Properties predicted by machine learning for possibly hypothetical materials (not calculations)

K5In2H3Br3Cl9 (Cm) | ML-r2SCAN+rVV10 shifted to the HSE06 gap | onset of direct absorption at 1 per μm 4.29 eV
SrBa3N2I2 (P3m1) | ML-r2SCAN shifted to the HSE06 gap | onset of direct absorption at 1 per μm 2.59 eV
PoThS4 (C2/m) | ML-r2SCAN+rVV10 shifted to the HSE06 gap | onset of direct absorption at 1 per μm 2.61 eV
indium lead oxide (In2PbO4) (Fd-3m) | ML-r2SCAN shifted to the HSE06 gap | onset of direct absorption at 1 per μm 3.37 eV
zinc zirconium oxide (Zn2Zr3O8) (Cmc21) | ML-r2SCAN shifted to the HSE06 gap | onset of direct absorption at 1 per μm 5.34 eV
K3NaTiAsS5 (Cm) | ML-r2SCAN shifted to the HSE06 gap | onset of direct absorption at 1 per μm 2.28 eV
FrPN2 (C2/c) | ML-r2SCAN shifted to the HSE06 gap | onset of direct absorption at 1 per μm 5.18 eV
barium cobalt iodide (BaCoI4) (I41/amd) | ML-r2SCAN+U+rVV10 shifted to the HSE06 gap | onset of direct absorption at 1 per μm 3.32 eV
Ba2Bi2Ge4O13 (C2/c) | ML-r2SCAN shifted to the HSE06 gap | onset of direct absorption at 1 per μm 4.82 eV
barium platinum calcium sulfide (Ba2PtCa3S6) (P63/mmc) | ML-r2SCAN+rVV10 shifted to the HSE06 gap | onset of direct absorption at 1 per μm 2.42 eV
K2Cu2US4 (C2/m) | ML-r2SCAN shifted to the HSE06 gap | onset of direct absorption at 1 per μm 2.20 eV
AgPOTe (P21) | ML-r2SCAN shifted to the HSE06 gap | onset of direct absorption at 1 per μm 1.62 eV